Estimated by a model fitted to DFT

Q: What does ML-r2SCAN+rVV10 give for orthorhombic Pb3O4(110) with a body-centered cubic W(110) overlayer (remark: this method failed a lab check: work of separation)?
A: The ideal work of separation (W_sep) is 2.4 J m⁻².

Task: estimate the ML-r2SCAN+rVV10 result for TaN(10-10) (P-62m) with an orthorhombic Ni2Si(001) overlayer.
Answer: ideal work of separation (W_sep) 3.8 J m⁻²

Task: estimate the ML-r2SCAN+rVV10 result for Pnnm CuSe2(010) on I-42d SiO2(001) (remark: this method failed a lab check: work of separation).
Answer: ideal work of separation (W_sep) 0.9 J m⁻²

Task: estimate the ML-r2SCAN+rVV10 result for cubic MgPd(110) with a cubic HoTl(111) overlayer.
Answer: ideal work of separation (W_sep) 2 J m⁻²

Task: estimate the ML-r2SCAN+rVV10 result for trigonal GeO2(10-10) with a hexagonal Zr(0001) overlayer (remark: this method failed a lab check: work of separation).
Answer: ideal work of separation (W_sep) 4.2 J m⁻²

Q: What does ML-r2SCAN+rVV10 give for 3C-Ag(110) with a rhombohedral Ni3S2(01-12) overlayer?
A: The ideal work of separation (W_sep) is 2 J m⁻².

Task: estimate the ML-r2SCAN+rVV10 result for rhombohedral BaNiF6(11-20) with an orthorhombic CsS(011) overlayer.
Answer: ideal work of separation (W_sep) 0.8 J m⁻²

Task: estimate the ML-r2SCAN+rVV10 result for Fd-3m YPt2(111) on P-3m1 CaMg2Bi2(0001) (remark: this method failed a lab check: work of separation).
Answer: ideal work of separation (W_sep) 1.7 J m⁻²

Task: estimate the ML-r2SCAN+rVV10 result for orthorhombic Pd2B(010) with an orthorhombic YGe3(010) overlayer.
Answer: ideal work of separation (W_sep) 2.9 J m⁻²

Task: estimate the ML-r2SCAN+rVV10 result for hexagonal NbN(10-10) with a hexagonal Hf(10-11) overlayer.
Answer: ideal work of separation (W_sep) 4.2 J m⁻²

Task: estimate the ML-r2SCAN+rVV10 result for cubic ZnGa2O4(100) with a tetragonal NaMgAs(001) overlayer.
Answer: ideal work of separation (W_sep) 1.2 J m⁻²

Task: estimate the ML-r2SCAN+rVV10 result for cubic HfRu(111) with a bct In(101) overlayer.
Answer: ideal work of separation (W_sep) 3.4 J m⁻²